# Learned estimates of DFT results for known or invented materials (not simulated directly)

Calculations on CuPd(110) on K-ended KMgF3(001) (cubic perovskite structure) with ML-r2SCAN+rVV10 with HSE06 band edges yield an n-type SBH of 5.57 eV.
Calculations on InTaO4(010) covered by TiAl(101) with ML-r2SCAN+rVV10 with HSE06 band edges yield an n-type SBH of 1.09 eV.
Calculations on Al2SiO5(001) covered by Au(111) with ML-r2SCAN+rVV10 with HSE06 band edges yield an n-type SBH of 4.22 eV.
With ML-r2SCAN+rVV10 with HSE06 band edges, we obtain for YF3(001) covered by Pt(001) an n-type SBH of 5.38 eV.